# ML estimates for materials that may not exist (not simulated directly)

danburite (CaSi2B2O8) | ML-r²SCAN+SOC | valence spin splitting coefficient α: 0.000 eV Å
Mn18H36N8Se8S2 (P2/c) | ML-r²SCAN+SOC | valence spin splitting coefficient α: 0.000 eV Å
Cs2S2O5 (P21/m) | ML-r²SCAN+SOC | valence spin splitting coefficient α: 0.000 eV Å
Sr5PoTe4 (P21) | ML-r²SCAN+SOC | valence spin splitting coefficient α: 0.097 eV Å
CaVO4 (C2/m) | ML-r²SCAN+SOC | valence spin splitting coefficient α: 0.000 eV Å
Tl4Mg3Cl10 (I4/mmm) | ML-r²SCAN+SOC | valence spin splitting coefficient α: 0.000 eV Å
BaMgSnO4 (Cmcm) | ML-r²SCAN+SOC | valence spin splitting coefficient α: 0.000 eV Å
SrCdSbBr (R-3m) | ML-r²SCAN+SOC | valence spin splitting coefficient α: 0.000 eV Å
C9Fr6S2 (P-1) | ML-r²SCAN+SOC | valence spin splitting coefficient α: 0.000 eV Å
BeBi2HfSe6 (R3) | ML-r²SCAN+SOC | valence spin splitting coefficient α: 0.426 eV Å
FrAs4O6Cl (P6/mmm) | ML-r²SCAN+SOC | valence spin splitting coefficient α: 0.000 eV Å
N4H10Zn (P-1) | ML-r²SCAN+SOC | valence spin splitting coefficient α: 0.000 eV Å
CdTa(BF4)F6 (P21/c) | ML-r²SCAN+SOC | valence spin splitting coefficient α: 0.000 eV Å
K2H2Te (C2/c) | ML-r²SCAN+SOC | valence spin splitting coefficient α: 0.000 eV Å
C21H30ClF6Sb (R3) | ML-r²SCAN+SOC | valence spin splitting coefficient α: 0.099 eV Å
Ba3Sb2S8 (R-3m) | ML-r²SCAN+SOC | valence spin splitting coefficient α: 0.000 eV Å
C17H15Cr2O3P (Pmn21) | ML-r²SCAN+SOC | valence spin splitting coefficient α: 0.068 eV Å
Ca2MgTe3 (Pnma) | ML-r²SCAN+SOC | valence spin splitting coefficient α: 0.000 eV Å
ScBO3 (R-3c) | ML-r²SCAN+SOC | valence spin splitting coefficient α: 0.000 eV Å
Ba5Sc2Sb9Te5S17 (P2) | ML-r²SCAN+SOC | valence spin splitting coefficient α: 0.162 eV Å
BrIrP6 (C2/m) | ML-r²SCAN+SOC | valence spin splitting coefficient α: 0.000 eV Å
Cs4K3LiCl8 (R-3m) | ML-r²SCAN+SOC | valence spin splitting coefficient α: 0.000 eV Å
AuAlTe2 (P-1) | ML-r²SCAN+SOC | valence spin splitting coefficient α: 0.000 eV Å
KRb3BiSbAu2 (Pm) | ML-r²SCAN+SOC | valence spin splitting coefficient α: 0.244 eV Å
K4Ca(CN2)3 (Im-3m) | ML-r²SCAN+SOC | valence spin splitting coefficient α: 0.000 eV Å
Si7H5Cl2FN2O3 (P-1) | ML-r²SCAN+SOC | valence spin splitting coefficient α: 0.000 eV Å
SrLaAgS3 (C2/m) | ML-r²SCAN+SOC | valence spin splitting coefficient α: 0.000 eV Å
Cs4H2BrCl (P2/m) | ML-r²SCAN+SOC | valence spin splitting coefficient α: 0.000 eV Å
Cu3HS2 (C2) | ML-r²SCAN+SOC | valence spin splitting coefficient α: 0.130 eV Å
KHgSeBr (Pmma) | ML-r²SCAN+SOC | valence spin splitting coefficient α: 0.000 eV Å
Cs2BaNb2O7 (P212121) | ML-r²SCAN+SOC | valence spin splitting coefficient α: 0.077 eV Å
PbS2 (C2/m) | ML-r²SCAN+SOC | valence spin splitting coefficient α: 0.000 eV Å